Surrogate-model predictions

compound, space group, system, functional, result
baddeleyite-type HfO2, -, O on the Hf site paired with a Cr interstitial, surrogate HSE06, defect-pair binding energy for O_Hf(0) + Cr_i(+2) → O_Hf–Cr_i(+2) 2.11 eV
4H-SiC, -, Ni atom at an interstitial site beside P replacing a C atom, surrogate HSE06, stabilization energy of the pair in P_C(+1) + Ni_i(0) → P_C–Ni_i(+1) 0.16 eV
wurtzite AlN, P63mc, nearest-neighbour configuration of Mg at a site normally held by Al and the Te_N substitutional defect, ML-predicted HSE06, binding energy for Mg_Al(-1) + Te_N(+1) → Mg_Al–Te_N(0) 0.86 eV
wurtzite GaN, -, sodium on the gallium site beside a La_Ga substitution, ML-predicted HSE06, binding energy in the neutral charge state 0.52 eV
monoclinic ZrO2, -, Si at a site normally held by O and substitutional B on the Zr site side by side, ML-estimated HSE06, binding energy (positive if they attract) (Fermi level at the host's own trapped hole's level) 2.5 eV
diamond cubic Si, Fd-3m, Cr_i-F_i complex, ML-predicted HSE06, binding energy (positive if they attract) (between neutral defects) 1.73 eV
alpha-Al2O3, R-3c, complex of Ca at an Al site and substitutional Zn on the Al sublattice, ML-HSE06, binding energy associated with Ca_Al(0) + Zn_Al(0) → Ca_Al–Zn_Al(0) 0.58 eV
bixbyite In2O3, Ia-3, interstitial potassium beside a carbon atom occupying an oxygen site, ML-estimated HSE06, binding energy (positive if they attract) (Fermi level at the host's own trapped hole's level) -1.76 eV
zinc-blende GaP, F-43m, Co_i-O_i pair, ML-estimated HSE06, association energy for Co_i(-1) + O_i(0) → Co_i–O_i(-1) 0.36 eV
HfZrO4, Pc, "Sb_Zr-Zr_i complex, an ordered alloy", surrogate HSE06, defect-pair binding energy for Sb_Zr(-1) + Zr_i(+2) → Sb_Zr–Zr_i(+1) 1.27 eV
beta-Ga2O3, -, single Sn atom replacing Ga paired with one Mn atom in an interstitial position at nearest-neighbour distance, estimated HSE06, pair binding energy for a Fermi level at the host's own trapped hole's level -1.26 eV